These calculated values have been blurred a little, so none is exact

[approximate HSE06] polar orthorhombic hafnium oxide (space group #29), pair made of a Ti-for-Hf substitution and a C-for-O substitution (remark: the host may rearrange around C_O–Ti_Hf(+6); C_O–Ti_Hf(+6) may not be converged; the host may rearrange around C_O(+6); C_O(+6) may not be converged): pairing energy (C_O⁶⁺ + Ti_Hf⁰ ⇌ (C_O–Ti_Hf)⁶⁺, energy released on pairing) = 1.29 eV